Machine-learning estimates for possibly hypothetical materials (not first-principles results):

When monoclinic Ca3ZnMnO6 (C2/c, no. 15) is calculated with ML-hybrid DFT (HSE06), the electronic contribution to the dielectric constant is 4.2.